Predictions of a model fitted to DFT for known or invented materials (not calculations):

When Rh1 Sc1 (Cmcm) is calculated with ML-DFT-r2SCAN, the enthalpy of formation is -0.9 eV/atom.